ML estimates (not simulated directly).

non-crystalline 52SnO2-35TiO2-13PbO (mol%) by ML-r²SCAN (remark: a learned potential made the glass) → static relative permittivity 19.4
non-crystalline Al0.68Zn0.32O1.185N0.103 by ML-r²SCAN (remark: a learned potential made the glass) → static relative permittivity 9.6